Values estimated by a neural network for materials that may not exist:

ML-r2SCAN predicts that the (110) surface of Cu3BiSe4 [C2/m] has a WF of 5.2 eV. ML-r2SCAN gives the W3Pt8 (110) surface [Pma2] a WF of 5.3 eV.